These calculated values have been blurred a little, so none is exact.

At the approximate r2SCAN+rVV10 with HSE06 band edges level, the valence-band offset (MoTe2 minus MoSi2N4) for MoSi2N4 on MoTe2 (remark: this method failed a lab check: barrier for holes) is 1.51 eV.
Note on Fe substituting for Al or Ga at the Al0.5Ga0.5As/GaAs(001) interface (sheet concentration of 1.56×10¹⁴ atoms/cm²): relative energy for Ga-site substitution in the fourth GaAs atomic layer (main interface site = 0) with approximate HSE06 hybrid DFT is about 0.06 eV.
For the CdTe (110)–RuO2 interface (remark: this method failed a lab check: a barrier's change between two contacts on one III–V crystal; this method failed a lab check: a barrier's change between two nitrides or other such compounds on Si or Ge), the approximate r2SCAN with HSE06 band edges n-type Schottky barrier height is about 0.13 eV.
The table lists the approximate r2SCAN meta-GGA migration barrier in the (0 0 1) plane for Fe hopping between interstitial positions in yttrium oxyfluoride (R-3m, rhombohedral, 1+ charge state, unpaired electrons: 3) as 2.54 eV.
Density functional theory with approximate r2SCAN meta-GGA puts the ΔE_seg (In0.25Ga0.75N bulk → interface) for Sn in place of Ga or In at the interface of In0.25Ga0.75N on GaN(0001) (0.95×10¹⁴ per cm²) at -0.1 eV.
The metastable transition level ε(4−/3−) measured down from the CBM for a nearest-neighbor Mg_Hf–Mg_Hf pair in ordered Hf0.5Zr0.5O2 (Pc, chemically ordered alloy) (remark: Mg_Hf–Mg_Hf(-4) can rearrange into a lower defect; Mg_Hf–Mg_Hf(-4) may not be converged), according to approximate HSE06 hybrid DFT, is 3.92 eV.
Approximate r2SCAN+rVV10 with HSE06 band edges puts the conduction-band offset (MoSeS minus SnSe2) for MoSeS on SnSe2 at about 1.1 eV.
Using approximate r2SCAN with HSE06 band edges, we find that the p-type Schottky barrier height for Nb3Sn on c-BN(001) (remark: this method failed its lab check) is 2.28 eV.
